ML estimates for possibly hypothetical materials (not first-principles results):

With ML-r2SCAN meta-GGA, we obtain for Cu6IrRh2Au6 (space group R-3m, no. 166) a bandwidth of hyperbolic dispersion of 0.00 eV. Calculations on ScPd2Y4 (space group P4/mmm, no. 123) with ML-r2SCAN meta-GGA yield a bandwidth of hyperbolic dispersion of 0.00 eV. Calculations on Y3Ag4Cu4 (space group C2/m, no. 12) with ML-r2SCAN meta-GGA yield a bandwidth of hyperbolic dispersion of 0.00 eV. Calculations on SrOCu2Ge4 (space group I-4m2, no. 119) with ML-r2SCAN meta-GGA yield a bandwidth of hyperbolic dispersion of 0.00 eV. Calculations on BaMnC (space group P4/nmm, no. 129) with ML-r2SCAN meta-GGA yield a bandwidth of hyperbolic dispersion of 0.00 eV. Calculations on Ti5Cr7Cu5B4Ru (space group P-31m, no. 162) with ML-r2SCAN meta-GGA yield a bandwidth of hyperbolic dispersion of 0.00 eV. With ML-r2SCAN meta-GGA, we obtain for CoPd2Ag (space group P312, no. 149) a bandwidth of hyperbolic dispersion of 0.00 eV. With ML-r2SCAN meta-GGA, we obtain for Pb4O (space group Fdd2, no. 43) a bandwidth of hyperbolic dispersion of 0.00 eV. With ML-r2SCAN meta-GGA, we obtain for Cu2Ge8Al (space group C2/m) a bandwidth of hyperbolic dispersion of 0.00 eV. With ML-r2SCAN meta-GGA, we obtain for Sc2Mn2Au3 (space group Cmcm) a bandwidth of hyperbolic dispersion of 0.00 eV. Calculations on CuRuRhPt (space group Pmmm, no. 47) with ML-r2SCAN meta-GGA yield a bandwidth of hyperbolic dispersion of 0.00 eV. With ML-r2SCAN meta-GGA, we obtain for La2Pd2AuP (space group P-6m2, no. 187) a bandwidth of hyperbolic dispersion of 0.00 eV. Calculations on MgCu2Te (space group I4/mmm, no. 139) with ML-r2SCAN meta-GGA yield a bandwidth of hyperbolic dispersion of 0.00 eV. Calculations on Ti3NiTcIrGa3 (space group P-6) with ML-r2SCAN meta-GGA yield a bandwidth of hyperbolic dispersion of 0.00 eV. Calculations on Ag5In6 (space group C2/m) with ML-r2SCAN meta-GGA yield a bandwidth of hyperbolic dispersion of 0.00 eV. With ML-r2SCAN meta-GGA, we obtain for InSi2 (space group Cmmm, no. 65) a bandwidth of hyperbolic dispersion of 0.00 eV.